Output of a DFT surrogate for known or invented materials (not simulated directly)

We ran ML-r2SCAN+rVV10 on orthorhombic Cs₂LiLuBi₂ in Ibam, No. 72 and found that its hole mass is 0.72 m_e.
When rhombohedral CsSb(SO₄)₂ in R32, No. 155 is calculated with ML-DFT (r2SCAN), the hole mass is 6.2 m_e.
When LiInSeB in P21 is calculated with ML-DFT (r2SCAN), the hole mass is 0.44 m_e.
We ran ML-DFT (r2SCAN) on orthorhombic CaH₂ in Pnma, No. 62 and found that its hole mass is 1.26 m_e.
When trigonal Ba₂(AlO₃)Br in P3̄m1, No. 164 is calculated with ML-DFT (r2SCAN), the hole mass is 2.57 m_e.
We ran ML-DFT (r2SCAN) on monoclinic CsK₈Rb₇C₈O₂₄ in Cm, No. 8 and found that its hole mass is 19.0 m_e.
We ran ML-r2SCAN+rVV10 on monoclinic CaLa₂Se₄ in P2/m, No. 10 and found that its hole mass is 1.14 m_e.
When monoclinic C₆H₁₄N₂O₉ in C2/c, No. 15 is calculated with ML-r2SCAN+rVV10, the hole mass is 12.3 m_e.
We ran ML-DFT (r2SCAN) on monoclinic CsIn₂GaAs₂Se₂ in C2/m, No. 12 and found that its hole mass is 0.69 m_e.
We ran ML-DFT (r2SCAN) on orthorhombic MgVOF₅ in Pbcm, No. 57 and found that its hole mass is 11.0 m_e.
When orthorhombic Gd₂PuO₆ in Immm, No. 71 is calculated with ML-DFT (r2SCAN), the hole mass is 2.53 m_e.
When triclinic Cs₃Ce₃Cr₅W₂O₁₈ in P1̄, No. 2 is calculated with ML-r2SCAN+U, the hole mass is 14.0 m_e.